Machine-learning estimates, not calculations

With ML-HSE06, we obtain for the Na<sub>i</sub>–Sb<sub>Ga</sub> center in hexagonal GaN a pair binding energy (positive = bound) for E<sub>F</sub> at midgap of -0.96 eV.
Calculations on diffusion of Zr-site Ga via Zr vacancies in ZrO<sub>2</sub> (space group P4<sub>2</sub>/nmc) (tetragonal, -5 charge state) with estimated HSE06 yield a migration barrier of 2.46 eV.
With ML-HSE06, we obtain for Cl on C's site next to Sr on C's site in 3C-SiC (space group F-43m) (remark: shallow levels aren't counted) a trap level E<sub>t</sub> − E<sub>v</sub> (2+/1+) of 1.59 eV.
Calculations on Hf on O's site next to N on O's site in monoclinic HfO2 (space group P21/c) with ML-predicted HSE06 yield a pair binding energy (positive = bound) for Hf<sub>O</sub>[1+] + N<sub>O</sub>[1-] -> (Hf<sub>O</sub>–N<sub>O</sub>)[0] of 1.28 eV.
With ML-estimated HSE06, we obtain for S on O's site next to interstitial Cr in α-Al2O3 (space group R-3c) (remark: shallow levels aren't counted) a trap level E<sub>t</sub> − E<sub>v</sub> (4+/3+) of 0.62 eV.
With ML-estimated HSE06, we obtain for the F<sub>i</sub>–Se<sub>Si</sub> center in diamond cubic Si (space group Fd-3m) (remark: shallow levels aren't counted) a donor ionization energy (1+/0) of 0.03 eV.
Calculations on the Be<sub>i</sub>–Ga<sub>In</sub> center in ZB InP with estimated HSE06 yield a pair binding energy (positive = bound) for E<sub>F</sub> at midgap of 0.15 eV.
With estimated HSE06, we obtain for As on O's site next to Ca on Hf's site in HfZrO4 (space group Pc) (an ordered alloy) (remark: shallow levels aren't counted) a trap level E<sub>t</sub> − E<sub>v</sub> (1-/3-) of 3.03 eV.